Machine-learning estimates, not calculations

surrogate hybrid DFT (HSE06) predicts that the Nb$_{Zr}$–Ag$_{Zr}$ pair in m-zirconium dioxide has an E$_b$ ((Ag$_{Zr}$-Nb$_{Zr}$)$^{3-}$ formed from Ag$_{Zr}^{3-}$ + Nb$_{Zr}^{0}$, positive = bound) of 0.18 eV.
ML-predicted hybrid DFT (HSE06) gives the Zr$_{Sn}$–Ga$_{Sn}$ pair in α-tin monoxide an E$_b$ (E$_F$ at the VBM, positive = bound) of 0.03 eV.
ML-hybrid DFT (HSE06) predicts that a vacancy of N next to interstitial Cl in wurtzite AlN [P63mc] has an E$_b$ (neutral defects, positive = bound) of 3.43 eV.
ML-estimated hybrid DFT (HSE06) predicts that the Ta$_{Hf}$–Sc$_{Zr}$ pair in ordered Hf$_{0.5}$Zr$_{0.5}$O$_2$ [Pc] (modeled as an ordered alloy) has an E$_b$ ((Sc$_{Zr}$-Ta$_{Hf}$)$^{4-}$ formed from Sc$_{Zr}^{-}$ + Ta$_{Hf}^{3-}$, positive = bound) of -0.26 eV.